Machine-learning estimates, not calculations

KF(100) with a CoSi2(111) overlayer / surrogate r2SCAN+rVV10 (remark: this method failed a lab check: work of separation) / work of separation: 0.43 J/m²
I41md TaAs(001) on R-3m Cs2O(0001) / surrogate r2SCAN+rVV10 (remark: this method failed a lab check: work of separation) / work of separation: 0.48 J/m²
CuAu(101) on HfO2(−111) (baddeleyite structure) / surrogate r2SCAN+rVV10 (remark: this method failed a lab check: a work of adhesion's change between two substrates) / work of separation: 0.86 J/m²
P6/mmm MgB2(10-11) on Fm-3m HoTe(100) / surrogate r2SCAN+rVV10 / work of separation: 1.33 J/m²
P4/nmm LaOF(001) on F-43m GaAs(110) / surrogate r2SCAN+rVV10 / work of separation: 0.95 J/m²
F-43m GaAs(111)B on P-3m1 AgScSe2(10-10) / surrogate r2SCAN+rVV10 / work of separation: 0.8 J/m²
P63/mcm Ta5N6(0001) on Im-3m K(110) / surrogate r2SCAN+rVV10 / work of separation: 1.03 J/m²
Tl(0001) on CaMoO4(001) (scheelite structure) / surrogate r2SCAN+rVV10 (remark: this method failed a lab check: a work of adhesion's change between two substrates) / work of separation: 0.4 J/m²